Machine-learning estimates, not calculations

formula  space group  system  theory  result
4H-SiC  P63mc  Al on Si's site next to interstitial vanadium (V, which isn't a vacancy)  ML-estimated HSE06  complex binding energy for Fermi level in the middle of the gap (positive = bound) 1.27 eV
zinc-blende BN  -  C on B's site next to Ge on B's site  ML-HSE06  binding energy (positive if they attract) (C_B(+1) + Ge_B(+1) → C_B–Ge_B(+2)) -0.67 eV
monoclinic HfO2  P21/c  Br on O's site next to Nb on Hf's site  estimated HSE06  complex binding energy, Br_O(+1) + Nb_Hf(+1) → Br_O–Nb_Hf(+2) -0.08 eV
monoclinic ZrO2  -  In-on-Zr substitution with a single Li atom replacing Zr as its nearest neighbour  ML-estimated HSE06  stabilization energy of the pair in In_Zr(-1) + Li_Zr(+1) → In_Zr–Li_Zr(0) 0.86 eV